Surrogate-model predictions

Compound	Functional	Remark	Result
Ca(111) on BaF2(110) (fluorite structure)	ML-estimated r²SCAN+rVV10	this method failed a lab check: a work of adhesion's change between two substrates	separation work 0.62 J/m^2
HfSiO4(101) covered by Ir(001)	ML-estimated r²SCAN+rVV10	this method failed a lab check: a work of adhesion's change between two substrates	separation work 1.83 J/m^2
film of ZnGa2O4(100) on AlSb(110)	ML-estimated r²SCAN+rVV10	-	ideal work of separation (W_sep) 1.59 J/m^2
YAlO3(001) covered by Mo(110)	ML-estimated r²SCAN+rVV10	this method failed a lab check: a work of adhesion's change between two substrates	separation work 1.99 J/m^2
R-3m LiPb(01-12) on Pm-3m TaIr3(111)	ML-estimated r²SCAN+rVV10	-	ideal work of separation (W_sep) 2.52 J/m^2
R-3m HgIn(01-12) on I4/mmm MoSi2(001)	ML-estimated r²SCAN+rVV10	-	ideal work of separation (W_sep) 1.45 J/m^2
Pm-3m NbO(100) on Pm-3m NiAl(110)	ML-estimated r²SCAN+rVV10	-	ideal work of separation (W_sep) 3.27 J/m^2
film of La2O2Se(0001) on SrMoO4(101)	ML-estimated r²SCAN+rVV10	-	ideal work of separation (W_sep) 0.78 J/m^2